# Properties predicted by machine learning for possibly hypothetical materials (not calculations)

Q: What does ML-r2SCAN meta-GGA give for RhSb on amorphous ZrO2 (remark: a learned potential made the glass)?
A: The unrelaxed work of separation is 0.19 J/m².

Task: estimate the ML-HSE06 with spin–orbit coupling result for the junction between In₀.₄₃₇₅Ga₀.₅₆₂₅As₀.₅₆₂₅P₀.₄₃₇₅ and AlAs₁₋ₓSbₓ (x = 0.5625) grown on Al₀.₁₂₅Ga₀.₈₇₅P(001) (remark: this method failed a lab check).
Answer: hole barrier from the first layer into the second -0.42 eV

Q: What does ML-HSE06 with spin–orbit coupling give for the junction between GaAs₁₋ₓSbₓ (x = 0.5) and AlP₁₋ₓSbₓ (x = 0.375) grown on In₀.₁₈₇₅Al₀.₈₁₂₅P(001) (remark: this method failed a lab check)?
A: The hole barrier from the first layer into the second is 0.71 eV.

Task: estimate the ML-r2SCAN meta-GGA result for amorphous Al59B19Ba14Si8 oxide (remark: a learned potential made the glass).
Answer: static dielectric constant 7.8

Q: What does ML-r2SCAN meta-GGA give for the Nb_S–S_Nb double antisite in CNbSTa in P6̄m2 (charge: 0)?
A: The energy to exchange two nearby atoms is 7.44 eV.

Q: What does ML-r2SCAN meta-GGA give for the Cs_Rb–Rb_Cs double antisite in CsHfO₃Rb in P2₁/m (charge: 0)?
A: The energy to exchange two nearby atoms is 0.22 eV.

Q: What does ML-r2SCAN meta-GGA give for an amorphous SiO₂/HfO₂ gate stack with CeO_x dipole layer (remark: a learned potential made the glass; this method failed a lab check; the HfO2 is largely crystalline)?
A: The threshold shift is -0.486 V.

Task: estimate the ML-HSE06 hybrid DFT result for CdC₁₂N₂H₁₀Br₂ (001) in P1̄ (from the bulk band edges).
Answer: ionization potential 6.54 eV

Q: What does ML-r2SCAN with HSE06 band edges give for the Zr₂Pd/H-terminated diamond(001) interface (remark: this method failed a lab check)?
A: The electron barrier is 4.37 eV.

Task: estimate the ML-r2SCAN+U result for AlO₃₆Ti₁₇ in I4̄m2 (remark: without LO-TO splitting).
Answer: highest zone-center phonon frequency 849 cm⁻¹

Q: What does ML-r2SCAN+rVV10 give for the (01-12) surface of Pb2CdUS6 in R3 (from the bulk band edges)?
A: The ionization potential is 5.65 eV.

Q: What does ML-r2SCAN meta-GGA give for ordered Hf₀.₂₅Ti₀.₇₅N (110) in Pm3̄m?
A: The surface energy is 2.16 J/m².